Predictions of a model fitted to DFT for materials that may not exist:

When O diffusing interstitially in Ba2WO4 (#160) (path: the easiest) is calculated with ML-r2SCAN+U on a learned potential's paths, the migration barrier is 0.8 eV.
When Rb3Y2BiSe3S3 (#12) is calculated with ML-DFT (r2SCAN), the shear modulus is 24 GPa.
When a film of Ca(001) on wurtzite-structured BeO(10−10) is calculated with ML-r2SCAN+rVV10 with HSE06 band edges, the electron barrier is 3.7 eV.
When KCaZn (#216) is calculated with ML-DD-r2SCANH with spin-orbit coupling, the estimated band gap is 1.1 eV.
When Ca2CuCrO6 (#2) is calculated with ML-hybrid DFT (HSE06), the electronic permittivity is 5.4.
When the H interstitial in Sn2O(CN2) (#56) (at the defect's most favorable μ limit) is calculated with ML-r2SCAN with HSE06 band edges (remark: further charges may be stable), the formation energy with Fermi level in mid gap is 1.4 eV.
We ran ML-DFT (r2SCAN) on LuCuO2 (#166) (temperature: 300 K) and found that its isotopically pure lattice thermal conductivity is 20 W/(m K).
We ran ML-r2SCAN+rVV10 on KAs4O6F (#191) and found that its shear modulus is 16 GPa.
We ran ML-DFT (r2SCAN) on AgAuO·H2O (#1) and found that its energy of formation is -0.5 eV per atom.
We ran ML-r2SCAN+rVV10 on Ta(110)/monolayer BiOI and found that its unrelaxed work of separation is 0.8 J/m².
We ran ML-DFT (r2SCAN) on the (110) surface of Ba2NaMg2TeF7 (P-42m) and found that its ionization potential is 4.2 eV.
When Ca3(SeO4)(WO3)2 (C2/c) (at 300 K) is calculated with ML-DFT (r2SCAN), the isotopically pure lattice thermal conductivity is 1.5 W/(m K).